Estimates, from a fitted model

# ML-estimated refractive index; ML-estimated volume per atom [Å³]
Cd(NH3)2I2 is 1.85, 16.7
Co2NCl is 2.43, 13.8
PrGdS3 is 2.79, 23
Mn3Ga2(GeO4)3 is 1.93, 10.8
B0.8Al0.2As is 3.12, 15.3
CoGe2(CeO4)2 is 1.94, 13.4
Ba3Bi2P6H6O18 (space group R-3) is 1.76, 14.1
MoO2(SeO3)2 (space group P21/c) is 2.01, 14.4
LiAg(CN)2 is 1.66, 16.7
KCdBr3 is 1.82, 30
CsTiPO5 is 1.87, 14.7
Li3AlGe2O7 is 1.65, 11.2
KBa4Sb3O12 is 1.93, 15.1
Ba5SbP3O15 is 1.74, 15.3
LiCaCO3 is 1.65, 11.3
Y2GaN3 (space group P63mc) is 2.49, 14.3
Rb4Be4Si5TeO19 is 1.60, 13.4
BrNF4 is 1.58, 16.6
NRb4N3 is 1.84, 26
Na2AlC3KO9 is 1.54, 11.7
NbGaS4 is 2.69, 23
CaLiF3 (space group Pm-3m) is 1.44, 11.1
BiCuClO2 is 2.33, 16.5
Na7I3Ru2O15 is 1.84, 13.7
BSbF8 is 1.34, 14.0
CeFeS2O is 3.14, 17.9
Ba6Nd4Gd3Sb3O24 is 2.01, 15.6
Rb2NiH4S2O10 is 1.54, 12.4
Cu(AgO)2 is 2.84, 13.8
YFeSe3 is 3.40, 22
Sr2Mg0.3Zn0.7TeO6 is 1.89, 12.7
BaNa2SiO4 (space group P213) is 1.66, 14.3